Crystal  Symmetry  Method  Remark  Result
Ti5Al2C3(0001) (R-3m) on GaAs(111)B (F-43m)  -  ML-r²SCAN+rVV10 with HSE06 band edges  this method failed a lab check  electron Schottky barrier 0.71 eV
orthorhombic Sr2GeO4 (strontium orthogermanate)  Fddd  ML-r²SCAN  -  static εr 8.5
monoclinic Sr3CrTi2O9  C2/m  ML-r²SCAN+U  -  predicted electronic band gap 0.48 eV
hexagonal Zr6GaNi2P2  P-62m  ML-r²SCAN  -  bulk modulus 141 GPa